Calculated results with some random noise added

With approximate HSE06, we obtain for a vacancy on the P site in cubic GaP (remark: v_P can rearrange into a lower defect) an energy of the +1/-1 transition above the valence band top of 1.72 eV.

With approximate HSE06, we obtain for a nearest-neighbor pair of In in place of one Ga atom and C substituting for O in monoclinic Ga2O3 a defect-pair binding energy for C_O(-2) + In_Ga(0) → C_O–In_Ga(-2) of 0.31 eV.

With approximate HSE06, we obtain for F on O's site next to Mg on In's site in bixbyite In2O3 (Ia-3) a transition level for +1/0 relative to the VBM of -0.25 eV.

With approximate r2SCAN, we obtain for mobile interstitial Ar carrying total charge 0 in ZrO2 (monoclinic) an activation energy for migration (within the (1 0 0) plane) of 2.4 eV.